Surrogate-model predictions

cubic BaF$_2$ (111) grown on hexagonal CdS (0001)A / ML-estimated r²SCAN+rVV10 / work of separation: 0.5 J/m²
trigonal SrZn$_2$P$_2$ (0001) grown on hexagonal InN (0001)A / ML-estimated r²SCAN+rVV10 / work of separation: 1.8 J/m²
FeB-type ZrGe (110) grown on cubic PbTiO$_3$ (100) / ML-estimated r²SCAN+rVV10 (remark: this method failed a lab check: work of separation) / work of separation: 1.6 J/m²
Fm-3m Pb(100) on Fm-3m NbN(100) / ML-estimated r²SCAN+rVV10 / work of separation: 1.1 J/m²
I41md TaAs(001) on R3c LiTaO3(11-20) / ML-estimated r²SCAN+rVV10 (remark: this method failed a lab check: work of separation) / work of separation: 2.3 J/m²
rhombohedral RbLaO$_2$ (10$\bar{1}$4) grown on hexagonal WSe$_2$ (0001) / ML-estimated r²SCAN+rVV10 / work of separation: 0.5 J/m²
orthorhombic BaSiO$_3$ (001) grown on tetragonal BaWO$_4$ (101) / ML-estimated r²SCAN+rVV10 / work of separation: 0.7 J/m²
cubic Mo$_3$Ge (100) grown on cubic SrPd$_2$ (100) / ML-estimated r²SCAN+rVV10 / work of separation: 3.2 J/m²
pyroxene-type BiGaO$_3$ (010) grown on orthorhombic Si$_2$N$_2$O (100) / ML-estimated r²SCAN+rVV10 / work of separation: 0.6 J/m²
P63/mcm Hf5Si3(0001) on R-3m LiRhO2(0001) / ML-estimated r²SCAN+rVV10 (remark: this method failed a lab check: work of separation) / work of separation: 2.3 J/m²
orthorhombic SiSe$_2$ (010) grown on cubic BaZrO$_3$ (100) / ML-estimated r²SCAN+rVV10 / work of separation: 0.4 J/m²
CrB-type TaB (001) grown on trigonal SrMg$_2$N$_2$ (0001) / ML-estimated r²SCAN+rVV10 (remark: this method failed a lab check: work of separation) / work of separation: 2.6 J/m²
P6/mmm BaAg5(10-10) on Fd-3m LaMg2(100) / ML-estimated r²SCAN+rVV10 / work of separation: 1.9 J/m²
Pnma LaCrO3(001) on P3221 SiO2(10-11) / ML-estimated r²SCAN+rVV10 / work of separation: 3 J/m²
TiSi2-type RuAl$_2$ (111) grown on wurtz-stannite Cu$_2$CdSiSe$_4$ (010) / ML-estimated r²SCAN+rVV10 / work of separation: 1.1 J/m²
P63/mmc Hf(0001) on Fm-3m InTe(111) / ML-estimated r²SCAN+rVV10 / work of separation: 2.3 J/m²